ML estimates for real and hypothetical materials

Calculations on C6IrAu (Pm-3) with ML-DFT (r2SCAN) yield an ε″ (interband, 3 eV) of 6.08.
With ML-DFT (r2SCAN), we obtain for Al3CuSc4 (R-3m) an ε″ (interband, 3 eV) of 13.5.
With ML-DFT (r2SCAN), we obtain for Pd4Sn5Ga4 (I4/m) an ε″ (interband, 3 eV) of 12.3.
Calculations on BaAuTi2 (Amm2) with ML-DFT (r2SCAN) yield an ε″ (interband, 3 eV) of 10.4.
With ML-DFT (r2SCAN), we obtain for Al2Rh3Ti (R-3m) an ε″ (interband, 3 eV) of 17.9.
With ML-DFT (r2SCAN), we obtain for Ti12Si8Ge4Au3 (C2) an ε″ (interband, 3 eV) of 14.8.
Calculations on NiCr2P2 (C2/m) with ML-DFT (r2SCAN) yield an ε″ (interband, 3 eV) of 13.7.
Calculations on AlLiPt2Y (I-4m2) with ML-DFT (r2SCAN) yield an ε″ (interband, 3 eV) of 10.1.
Calculations on Ta13Nb2CuSb2Au (I4/mmm) with ML-DFT (r2SCAN) yield an ε″ (interband, 3 eV) of 17.0.
With ML-DFT (r2SCAN), we obtain for Mo3Cr8Ta (P3m1) an ε″ (interband, 3 eV) of 26.0.
With ML-DFT (r2SCAN), we obtain for W5Rh8Ti5Ta2 (P4/mmm) an ε″ (interband, 3 eV) of 22.2.
Calculations on Co6In5Mo (Immm) with ML-DFT (r2SCAN) yield an ε″ (interband, 3 eV) of 17.5.
With ML-DFT (r2SCAN), we obtain for Ag5Al19Ti3Sc3Y6 (Cmmm) an ε″ (interband, 3 eV) of 15.0.
With ML-DFT (r2SCAN), we obtain for ZrTa2ScP4 (P2/m) an ε″ (interband, 3 eV) of 11.1.
Calculations on In4Mn3Ni (Pmmm) with ML-DFT (r2SCAN) yield an ε″ (interband, 3 eV) of 14.2.
Calculations on Sc4RuSi3 (Pmm2) with ML-DFT (r2SCAN) yield an ε″ (interband, 3 eV) of 12.3.
With ML-r²SCAN+rVV10, we obtain for TaPtTe3 (P21/m) an ε″ (interband, 3 eV) of 11.0.
Calculations on ZnMnB (Cmcm) with ML-DFT (r2SCAN) yield an ε″ (interband, 3 eV) of 14.9.
With ML-r²SCAN+rVV10, we obtain for Bi9Y8La4 (P2/m) an ε″ (interband, 3 eV) of 12.7.
With ML-DFT (r2SCAN), we obtain for Ir3Fe2CrTb3 (P-62m) an ε″ (interband, 3 eV) of 17.3.
Calculations on Nb6Fe3Te3Ru2Au (P4/mmm) with ML-DFT (r2SCAN) yield an ε″ (interband, 3 eV) of 21.0.
Calculations on Au3NiYb4 (Pmm2) with ML-DFT (r2SCAN) yield an ε″ (interband, 3 eV) of 7.03.
With ML-DFT (r2SCAN), we obtain for Sn3Au2 (Immm) an ε″ (interband, 3 eV) of 8.7.
With ML-DFT (r2SCAN), we obtain for Rh2BaAsP (I4mm) an ε″ (interband, 3 eV) of 9.8.